A fitted model's guesses for materials that may not exist (not calculations):

We ran ML-r²SCAN with HSE06 band edges on Pt vacancy in NbPtBi (space group F-43m) (in the growth that favours it most) (remark: further charges may be stable) and found that its defect formation energy ΔHD,q (q = +2, EF = EV) is 0.97 eV.

When a Va(Si) center in monoclinic Rb2SiTe3 (space group Cc) (at the chemical potential limit most favorable to the defect) is calculated with ML-r²SCAN+rVV10 with HSE06 band edges (remark: further charges may be stable), the defect formation energy ΔHD,q (q = +2, EF = EV) is 0.74 eV.

We ran ML-r²SCAN+rVV10 with HSE06 band edges on a Va(S) center in trigonal Sr2Bi2S5 (space group P-3m1) (at the chemical potential limit most favorable to the defect) (remark: further charges may be stable) and found that its defect formation energy ΔHD,q (q = +2, EF = EV) is -1.11 eV.

We ran ML-r²SCAN with HSE06 band edges on a Va(Ge) center in orthorhombic ordered AgSn0.5Ge0.5S2 (space group Pmn21) (at the chemical potential limit most favorable to the defect) (remark: further charges may be stable) and found that its defect formation energy ΔHD,q (q = +2, EF = EV) is 1.72 eV.

When a Va(H) center in monoclinic KHTeO3 (space group P21/c) (at the chemical potential limit most favorable to the defect) is calculated with ML-r²SCAN with HSE06 band edges (remark: further charges may be stable), the defect formation energy ΔHD,q (q = +2, EF = EV) is 0.24 eV.

We ran ML-r²SCAN+rVV10 with HSE06 band edges on a P(i) center in orthorhombic ordered AlAs0.75P0.25 (space group Pmm2) (at the chemical potential limit most favorable to the defect) (remark: further charges may be stable) and found that its defect formation energy ΔHD,q (q = +2, EF = EV) is 2.49 eV.

When a Tm(Au) center in orthorhombic K2AuP (space group Cmcm) (at the chemical potential limit most favorable to the defect) is calculated with ML-r²SCAN+rVV10 with HSE06 band edges (remark: further charges may be stable), the defect formation energy ΔHD,q (q = +2, EF = EV) is 1.93 eV.

When a Ni(Zr) center in tetragonal BaZrN2 (space group P4/nmm) (at the chemical potential limit most favorable to the defect) is calculated with ML-r²SCAN with HSE06 band edges (remark: further charges may be stable), the defect formation energy ΔHD,q (q = +2, EF = EV) is 1.91 eV.

When a Ni(Ge) center in hexagonal Ge2MoSe6 (space group P-6m2) (at the chemical potential limit most favorable to the defect) is calculated with ML-r²SCAN+rVV10 with HSE06 band edges (remark: further charges may be stable), the defect formation energy ΔHD,q (q = +2, EF = EV) is 1.31 eV.

When interstitial Sn in Mg2SnTe4 (space group Pnma) (in the growth that favours it most) is calculated with ML-r²SCAN with HSE06 band edges (remark: further charges may be stable), the defect formation energy ΔHD,q (q = +2, EF = EV) is 0.35 eV.

We ran ML-r²SCAN+rVV10 with HSE06 band edges on a Se(S) center in monoclinic AsS2 (space group P21) (at the chemical potential limit most favorable to the defect) (remark: further charges may be stable) and found that its defect formation energy ΔHD,q (q = +2, EF = EV) is 0.45 eV.

When a Va(Sc) center in rhombohedral NaMnScO3 (space group R3m) (at the chemical potential limit most favorable to the defect) is calculated with ML-r²SCAN with HSE06 band edges (remark: further charges may be stable), the defect formation energy ΔHD,q (q = +2, EF = EV) is 2.70 eV.